| Formula | Symmetry | Method | Remark | Result |
|---|---|---|---|---|
| Hf5Cu5Ni6Rh4 | P-3m1 | ML-r2SCAN | - | abs. cross section per particle volume (small sphere in water, 400–700 nm) 13.2 μm²/μm³ |
| Os3Sb | Fm-3m | ML-r2SCAN | - | Im ε_inter at ħω = 2 eV 29.9 |
| YScSb2 | Pmmn | ML-r²SCAN+rVV10 | - | cohesive energy including spin-orbit coupling 4.74 eV atom⁻¹ |
| UAsTe | P4/nmm | ML-r2SCAN | - | transverse speed of sound 2.12 km s⁻¹ |
| MgMn3N6 | R3 | ML-r²SCAN+U | - | predicted dE_g/d ln V 0.08 eV |
| Nb(110) on B-ended ScB2(0001) (aluminium diboride structure) | - | ML-r²SCAN+rVV10 | this method failed a lab check | W_adh (upper limit 2 × metal surface energy) 5.0 J m⁻² |
| SrZnOS | P63mc | ML-r2SCAN | - | n 2.09 |
| CuSrPdSe4 | Imma | ML-r2SCAN | - | net magnetic moment μ 0.000 μ_B/atom |